Neural-network predictions for materials that may not exist (not calculations).

Gd3BiO3 (100) grown on cubic PbTiO3 (110) by ML-r2SCAN+rVV10 with HSE06 band edges (remark: 4f levels left out) => valence band offset (film relative to the substrate) 3.13 eV
AlN (10-10) grown on ThOTe (001) by ML-r2SCAN+rVV10 with HSE06 band edges => valence band offset (film relative to the substrate) -1.20 eV
RbLuO2 (10-14) grown on GdNbO4 (010) by ML-r2SCAN+rVV10 with HSE06 band edges (remark: 4f levels left out) => valence band offset (film relative to the substrate) 1.41 eV
cubic C (111) grown on Cu2ZnSnS4 (100) by ML-r2SCAN+rVV10 with HSE06 band edges => valence band offset (film relative to the substrate) -0.97 eV
Cmcm AgCuS(100) on Fm-3m Ar(111) by ML-r2SCAN+rVV10 with HSE06 band edges => valence band offset (film relative to the substrate) 5.91 eV
CdO (100) grown on SrMg2N2 (0001), fit 2 by ML-r2SCAN+rVV10 with HSE06 band edges => valence band offset (film relative to the substrate) -1.21 eV
Ge3N4 (10-10) grown on InBO3 (10-14) by ML-r2SCAN+rVV10 with HSE06 band edges => valence band offset (film relative to the substrate) 1.78 eV
Si2CN4 (100) grown on GdVO4 (110) by ML-r2SCAN+rVV10 with HSE06 band edges (remark: 4f levels left out) => valence band offset (film relative to the substrate) 1.83 eV
I-42m Zr3GeO8(001) on P-43m Cu3TaS4(100) by ML-r2SCAN+rVV10 with HSE06 band edges => valence band offset (film relative to the substrate) -3.10 eV
HgF2 (110) grown on Mg4Nb2O9 (0001) by ML-r2SCAN+rVV10 with HSE06 band edges => valence band offset (film relative to the substrate) -0.72 eV
Cmc21 Bi2SiO5(100) on P63mc MgTe(11-20) by ML-r2SCAN+rVV10 with HSE06 band edges => valence band offset (film relative to the substrate) -2.00 eV
P4/nmm BiOCl(001) on R-3 Y6WO12(11-20) by ML-r2SCAN+rVV10 with HSE06 band edges => valence band offset (film relative to the substrate) -2.75 eV
K3As (0001) grown on BAs (110), fit 3 by ML-r2SCAN+rVV10 with HSE06 band edges => valence band offset (film relative to the substrate) 0.60 eV
ZnO (11-20) grown on CaTe (100) by ML-r2SCAN+rVV10 with HSE06 band edges => valence band offset (film relative to the substrate) -2.07 eV
I-42d CdSnP2(110) on I-42d CuAlTe2(103) by ML-r2SCAN+rVV10 with HSE06 band edges => valence band offset (film relative to the substrate) -0.27 eV
Gd3NbO7 (100) grown on CuGaSe2 (101) by ML-r2SCAN+rVV10 with HSE06 band edges (remark: 4f levels left out) => valence band offset (film relative to the substrate) -2.64 eV